Machine-learning estimates, not calculations

- α-W(111)/rhombohedral Ba₃As₂O₈(0001) interface: ML-estimated r2SCAN+rVV10 (remark: this method failed a lab check: work of separation) W_sep 0.81 J m⁻²
- P63/mmc Cd(10-10) on Fm-3m Ir2P(110): ML-estimated r2SCAN+rVV10 W_sep 2.44 J m⁻²
- TiSi₂(010) [Fddd]/hexagonal CdSe(10-10) interface: ML-estimated r2SCAN+rVV10 (remark: this method failed a lab check: work of separation) W_sep 0.99 J m⁻²
- Fm-3m Al(110) on F-43m InSb(110): ML-estimated r2SCAN+rVV10 (remark: this method failed a lab check: work of separation) W_sep 0.88 J m⁻²
- orthorhombic perovskite SrRuO₃(010)/tetragonal SnF₄(001) interface: ML-estimated r2SCAN+rVV10 (remark: this method failed a lab check: work of separation) W_sep 1.25 J m⁻²
- CaFe2O4-type SrIn₂O₄(100)/orthorhombic YCuS₂(100) interface: ML-estimated r2SCAN+rVV10 W_sep 1.24 J m⁻²
- trigonal Ti₂O(01-11)/zircon-type CaCrO₄(110) interface: ML-estimated r2SCAN+rVV10 (remark: this method failed a lab check: work of separation) W_sep 2.43 J m⁻²
- Fm-3m Th(111) on P4132 Nb3Al2C(100): ML-estimated r2SCAN+rVV10 W_sep 3.26 J m⁻²